Estimates from a network trained on simulations for materials that may not exist.

Calculations on a (103) slab of Y₃ZnAlS₇ in Immm, orthorhombic with ML-r²SCAN yield a surface energy of 0.6 J/m^2.

Calculations on the (010) surface of V12CN3 in P-1 with ML-r²SCAN yield a surface energy of 2.9 J/m^2.